Rough figures, taken from calculations and perturbed at random.

Here the ΔEm for 3D migration for interstitial arsenic diffusion in CdTe (F-43m, zinc-blende, -1 charge state) is given by approximate HSE06 as about 0.2 eV.
With approximate PBE0, the (2+/1−) defect level above the top of the valence band for the fluorine–carbon complex (FO–CO) in monoclinic HfO2 is about 2.68 eV.
For interstitial gold diffusion in HfZrO4 (Pc, ordered ferroelectric, -1 charge state) (remark: In r2SCAN a form with the displaced host atom further from the guest, or the host further rearranged, lies up to 0.1 eV below the lowest compact form), approximate r2SCAN gives the two-dimensional migration barrier ΔEm in the (0 1 0) plane (upper limit) as 1.59 eV.
Turning to the nitrogen–arsenic complex (NSi–AsSi) in Si-I, the approximate HSE06 pairing energy for neutral defects (positive means attraction) amounts to about 1.85 eV.
The approximate r2SCAN (VASP, relaxed, k points: 4) number for the energy of segregation from the bulk of P substituting for Si in atomic layer 1 of the interface between amorphous Ti0.50Si0.50 and Si (site 3, coordinated by 4 Ti and 2 Si, sample 7) is -1.3 eV.
Next is vacancy-assisted diffusion of substitutional zirconium on indium sites in InP (F-43m, zinc-blende, -2 charge state), where approximate r2SCAN puts the energy of the highest saddle point for an impurity jump at 0.90 eV.
For the cubic PbTiO3(110)/cubic La2O3(110) interface, we find the approximate r2SCAN+rVV10 with HSE06 band edges valence band offset (PbTiO3 relative to La2O3) to be about 0.2 eV.
In the approximate r2SCAN description of Mn migration by the vacancy mechanism in Ag (Fm-3m, fcc, on Ag's site, paired with a vacancy of Ag), the ΔEm for 3D migration is 1.1 eV.
When Hf on Al's site next to N on O's site in alpha-Al2O3 (R-3c) (remark: Hf_Al–N_O(+4) may not be converged) is treated with approximate PBE0, the pairing energy for Hf_{Al} (q = +1) + N_{O} (q = +3) → (Hf_{Al}–N_{O}) (q = +4) (positive means attraction) is -1.76 eV.
Turning to the oxygen–beryllium complex (ON–BeB) in h-BN (P6_3/mmc), the approximate HSE06 pairing energy for neutral defects (positive means attraction) amounts to 6.72 eV.
Next is the magnesium–magnesium complex (MgSi–MgSi) in α-quartz SiO2 (P3_221) (remark: Mg_Si–Mg_Si(-3) may not be converged; Mg_Si–Mg_Si can rearrange into a lower defect), where approximate r2SCAN puts the pairing energy for Mg_{Si} (q = -2) + Mg_{Si} (q = -1) → (Mg_{Si}–Mg_{Si}) (q = -3) (positive means attraction) at about -0.96 eV.
Applied to the strontium–aluminum complex (SrZr–AlZr) in monoclinic ZrO2 (P2_1/c) (remark: the host may rearrange around Al_Zr–Sr_Zr(0); the host may rearrange around Sr_Zr(0)), approximate HSE06 gives the pairing energy for neutral defects (positive means attraction) as about 1.2 eV.
Approximate r2SCAN (VASP, on a learned potential's structure, mesh ang: 24) segregation energy normalized by the number of defects for a Σ5(210) grain boundary in Cu with C in hole 1 and C in hole 2, in a 2-fold cell: -1.54 eV.
For a system consisting of C on O's site next to Zr on Hf's site in HfO2 (Pca21) (remark: the host may rearrange around C_O–Zr_Hf(+4); C_O–Zr_Hf(+4) may not be converged), the approximate HSE06 (4+/3+) defect level below the bottom of the conduction band is about 2.76 eV.
We report the approximate dielectric-dependent hybrid with spin–orbit coupling conduction band offset (Ba0.5Pb0.5SnO3 relative to Sr0.5Pb0.5Zr0.75Ti0.25O3) for Sr0.5Pb0.5Zr0.75Ti0.25O3/Ba0.5Pb0.5SnO3 on Sr0.5Pb0.5Zr0.75Ti0.25O3(001) (remark: this method failed a lab check: barrier for electrons) as -1.55 eV.
For the PtTeS/CdPSe3 vdW heterojunction (remark: this method failed a lab check: barrier for holes), the approximate r2SCAN+rVV10 with HSE06 band edges valence band offset (CdPSe3 relative to PtTeS) is about 0.42 eV.
Using approximate r2SCAN (VASP, relaxed), we find that the energy of segregation from the bulk for the B-on-Ge defect in atomic layer 3 (site 3, next to 2 Ge and 2 Si atoms) of the Si0.5Ge0.5/amorphous Ti0.50(Si,Ge)0.50 junction, sample 3 is -0.20 eV.
In the approximate r2SCAN description of O migration by the interstitial mechanism in SiC (P63mc, 4H, charge -2), the migration barrier within the (0 0 1) plane is about 2.98 eV.
